ML-DFT-r2SCAN gives amorphous tin gallium indium oxide (Sn₀.₅₂Ga₀.₃In₀.₁₈O₁.₇₆) (remark: a learned potential made the glass) a static dielectric constant of 14.2. ML-r²SCAN+rVV10 predicts that amorphous Ga–Sb–Te (19 at.% Ga, 24 at.% Sb and 57 at.% Te) (remark: a learned potential made the glass) has a density of 5.60 g/cm³. ML-r²SCAN with HSE06 band edges predicts that an Ac-on-Ba antisite defect in BaSrAc₄O₈ (space group Fd3̄m) (in the growth that favours it most) (remark: further charges may be stable) has a formation energy with Fermi level in mid gap of -1.57 eV. ML-DFT-r2SCAN predicts that CaMg₆Pd₂Au₂ (space group P4̄m2) has a plasma frequency of 5.36 eV. ML-DFT-r2SCAN predicts that a crystalline Sc₃Al gate on Al₂O₃ (remark: a learned potential made the glass) has a unrelaxed work of separation of 4.17 J/m². ML-DFT-r2SCAN gives Na₅Nb(CN)₈ (space group Imm2) a hole mass of 4.4 m_e. ML-r²SCAN+rVV10 predicts that Pt (111) on top of W₂C (101) (remark: this method failed a lab check) has a work of separation of 4.42 J/m². ML-r²SCANh gives Na2LaYS4 (space group P2/m) an electronic permittivity of 4.60. ML-DFT-r2SCAN predicts that the (021) facet of Ba₁₆MgSb₇ (space group Ibam) has a surface energy of 0.38 J/m². ML-r²SCAN with HSE06 band edges predicts that Dy on the Cu site in RbCu₂VS₄ (space group Ama2) (in the growth that favours it most) (remark: further charges may be stable) has a formation energy with Fermi level in mid gap of 2.46 eV. ML-DFT-r2SCAN predicts that the (010) facet of KScTiO₄ (space group Pmc2₁) has an ionization potential of 5.02 eV. ML-DFT-r2SCAN gives the (101) facet of Mg₃Pa₅Ir₄ (space group P4/mmm) a surface energy of 1.41 J/m².